Neural-network predictions for possibly hypothetical materials:

tetragonal MgBeSn<sub>2</sub>As<sub>4</sub> in I-4, Al-for-Mg substitution (Al<sub>Mg</sub>), growth conditions giving the lowest defect formation energy / ML-r2SCAN+rVV10 with HSE06 band edges (remark: further charges may be stable) / formation energy with the Fermi level at midgap 0.10 eV
ZnAl2Ge2O8 in C2/c, O vacancy, in the growth that favours it most / ML-r2SCAN with HSE06 band edges (remark: further charges may be stable) / formation energy with the Fermi level at midgap 1.37 eV
orthorhombic SrY<sub>2</sub>S<sub>4</sub> in Pnma, Li interstitial (Li<sub>i</sub>), growth conditions giving the lowest defect formation energy / ML-r2SCAN with HSE06 band edges (remark: further charges may be stable) / formation energy with the Fermi level at midgap -0.49 eV
cubic ErSc<sub>3</sub>S<sub>6</sub> in Ia-3, C-for-S substitution (C<sub>S</sub>) / an ML model of the study of a defect (r2SCAN, against HSE06's band edges) (remark: further charges may be stable) / ΔH<sub>f</sub> of the defect at E<sub>F</sub> = E<sub>VBM</sub> + E<sub>g</sub>/2 in its most favorable growth limit 3.48 eV
Zn4Te3Se in P-43m, interstitial Be / an ML model of the study of a defect (r2SCAN+rVV10, against HSE06's band edges) (remark: further charges may be stable) / ΔH<sub>f</sub> of the defect at E<sub>F</sub> = E<sub>VBM</sub> + E<sub>g</sub>/2 in its most favorable growth limit 2.34 eV
CdGa4As4S in R3m, Au on As's site, in the growth that favours it most / ML-r2SCAN with HSE06 band edges (remark: further charges may be stable) / formation energy with the Fermi level at midgap 1.64 eV
Ga3AlP4 in P-43m, Mg on Ga's site / an ML model of the study of a defect (r2SCAN, against HSE06's band edges) (remark: further charges may be stable) / ΔH<sub>f</sub> of the defect at E<sub>F</sub> = E<sub>VBM</sub> + E<sub>g</sub>/2 in its most favorable growth limit 0.45 eV
Cd6SiTeS7 in Pc, Te on Cd's site, in the growth that favours it most / ML-r2SCAN+rVV10 with HSE06 band edges (remark: further charges may be stable) / formation energy with the Fermi level at midgap 1.65 eV